Estimates, from a fitted model

# ML-estimated atomic volume Ω [Å³]
Rb0.96Cs0.04O2 21.5
La2NaO6Re 13.32
Al2Mn3Sb4S12 22.3
P2Ni3 11.66
Ba3O14P2Pb3Te 16.32
Na3Li3Mg3As4 21.2
orthorhombic LaKAg2S3 (Pnma) 24.2
SrCdC2O6 12.44
CsDy(WO4)2 14.29
Nb2PdSe6 (C2/m) 21.4
H4NBrO 11.17
Be2Zn3Ge3H2O12 (P42/n) 11.12
Hf11FeSi2Ge6 17.85
SrRb2Nb6Cl18 24.4
CuAs(SbSe3)2 25.2
AgHg3P2Fe3 17.41